Rough figures, taken from calculations and perturbed at random

rutile GeO2 in P42/mnm, interstitial P (P_i) diffusion, 3+ charge state / approximate DFT (r2SCAN) / E_m (3D) 2.85 eV
Ga2O3 in C2/m, Fe migration by the interstitial mechanism, β-phase, charge +2, unpaired electrons: 4 / approximate DFT (r2SCAN) / migration barrier along [0 1 0] 0.21 eV